Within ML-HSE06, interstitial Nb (Nb<sub>i</sub>) in BiNbO<sub>4</sub> (bismuth niobate) (space group P2/c, No. 13) (remark: further charges may be stable) is found to have a transition level above valence band (+1/0) of 2.97 eV.
Within ML-r2SCAN+rVV10 with HSE06 band edges, Zn-site Li (LiZn) in ZnMgTe<sub>2</sub> (space group P-4m2, No. 115) (remark: further charges may be stable) is found to have a transition level above valence band (+1/0) of 0.14 eV.